Rough figures, taken from calculations and perturbed at random

We ran approximate HSE06 on the Ti_Si-O_i complex in 4H-SiC and found that its position of the 0/-2 level above the VBM is 2.19 eV.
When an empty P lattice site and a single Mg atom replacing Ga on neighbouring sites in zinc-blende GaP (space group F-43m) is calculated with approximate HSE06, the ε(-1/-2) above the valence band maximum is 1.69 eV.
We ran approximate HSE06 on a Li interstitial beside Sn substituting for Hf in m-HfO2 and found that its E_C − ε(+1/-1) is 1.55 eV.
We ran approximate HSE06 on the F_O-Sr_La complex in hexagonal La2O3 and found that its location of ε(0/-2) above the valence band edge is 4.84 eV.
When Zr on Al's site next to a vacancy of N in wurtzite AlN is calculated with approximate HSE06, the binding energy (positive if they attract) (between neutral defects) is 2.44 eV.
We ran approximate HSE06 on the Ti_In-V_O complex in bixbyite In2O3 and found that its +3/+1 level relative to the VBM is 2.34 eV.
We ran approximate HSE06 on a complex of C on the As site and substitutional Cu on the Ga sublattice in zinc-blende GaAs and found that its -1/-2 level relative to the VBM is 0.57 eV.
When a single O vacancy directly beside the Ga_Al substitutional defect in alpha-Al2O3 is calculated with approximate HSE06 (remark: some electrons of Ga_Al(-2) may be the host's own), the charge-conserving binding energy for Ga_Al(-2) + v_O(0) → Ga_Al–v_O(-2) is 1.62 eV.